# Properties predicted by machine learning for possibly hypothetical materials (not calculations)

a-Al-Mg-Ti-Si-O (cation ratio Al:Mg:Ti:Si = 46:35:13:6) | an ML model of a learned potential | dens. 3.0 g/cm³
a-Si19.1Mg9.8Ta8.6O48.1N14.4 | an ML model of a learned potential | dens. 4.1 g/cm³
amorphous gallium-germanium-tellurium-sulfur (8 at.% Ga, 13 at.% Ge, 37 at.% Te and 42 at.% S) | an ML model of a learned potential | dens. 4.1 g/cm³
amorphous silicon-arsenic-antimony-tellurium (18 at.% Si, 22 at.% As, 26 at.% Sb and 34 at.% Te) | an ML model of a learned potential | dens. 5.1 g/cm³
amorphous Ge49Si19As9Se23 | an ML model of a learned potential | dens. 4.4 g/cm³
amorphous antimony-selenium (32 at.% Sb and 68 at.% Se) | an ML model of a learned potential | dens. 5.2 g/cm³
amorphous Sb50Te15Ga35 | an ML model of a learned potential | dens. 5.6 g/cm³
a-Al-Si-Ta-Y-O (cation ratio Al:Si:Ta:Y = 38:34:24:4) | an ML model of a learned potential | dens. 3.9 g/cm³
amorphous silicon-arsenic-sulfur (13 at.% Si, 29 at.% As and 58 at.% S) | an ML model of a learned potential | dens. 2.5 g/cm³
amorphous antimony-selenium-sulfur (26 at.% Sb, 18 at.% Se and 56 at.% S) | an ML model of a learned potential | dens. 3.9 g/cm³
amorphous arsenic-antimony-tellurium-selenium (36 at.% As, 19 at.% Sb, 25 at.% Te and 20 at.% Se) | an ML model of a learned potential | dens. 5.2 g/cm³
a-Si20.1Sr11.3Al5.2Ti3.6O46N13.7 | an ML model of a learned potential | dens. 3.3 g/cm³
amorphous arsenic-antimony-sulfur (44 at.% As, 16 at.% Sb and 40 at.% S) | an ML model of a learned potential | dens. 3.9 g/cm³
amorphous Ge26Si25Sb8Te24Se17 | an ML model of a learned potential | dens. 4.5 g/cm³
a-Mg-Si-Al-O (cation ratio Mg:Si:Al = 53:30:17) | an ML model of a learned potential | dens. 2.7 g/cm³
a-Si21.4Al15.5O56.7N6.3 | an ML model of a learned potential | dens. 2.5 g/cm³
amorphous Sb36Si12Te39S13 | an ML model of a learned potential | dens. 5.0 g/cm³
a-Al-La-Sc-Si-O (cation ratio Al:La:Sc:Si = 69:19:8:4) | an ML model of a learned potential | dens. 3.8 g/cm³
amorphous As28Sb20Ga15Te15Se22 | an ML model of a learned potential | dens. 5.3 g/cm³
amorphous gallium-arsenic-tellurium (23 at.% Ga, 12 at.% As and 65 at.% Te) | an ML model of a learned potential | dens. 5.3 g/cm³
amorphous antimony-selenium (45 at.% Sb and 55 at.% Se) | an ML model of a learned potential | dens. 5.3 g/cm³
amorphous antimony-sulfur (31 at.% Sb and 69 at.% S) | an ML model of a learned potential | dens. 3.7 g/cm³
amorphous silicon-tellurium (21 at.% Si and 79 at.% Te) | an ML model of a learned potential | dens. 4.8 g/cm³
a-Si16Al12.2Y9.9O55N6.8 | an ML model of a learned potential | dens. 3.4 g/cm³
amorphous arsenic-tellurium-selenium (21 at.% As, 22 at.% Te and 57 at.% Se) | an ML model of a learned potential | dens. 4.6 g/cm³
a-Ge-Al-O (cation ratio Ge:Al = 65:35) | an ML model of a learned potential | dens. 3.2 g/cm³
amorphous Al-doped SiO2 (19 cation % Al) | an ML model of a learned potential | dens. 2.2 g/cm³
a-Si21.6La17.7O42.5N18.2 | an ML model of a learned potential | dens. 4.6 g/cm³
amorphous As67Y33 oxynitride with 5% N | an ML model of a learned potential | dens. 4.3 g/cm³
a-Si-Al-Ta-O (cation ratio Si:Al:Ta = 65:28:7) | an ML model of a learned potential | dens. 2.7 g/cm³
amorphous Ge19Si31Ga18S32 | an ML model of a learned potential | dens. 3.5 g/cm³
amorphous germanium-silicon-tellurium-selenium (33 at.% Ge, 6 at.% Si, 44 at.% Te and 17 at.% Se) | an ML model of a learned potential | dens. 4.9 g/cm³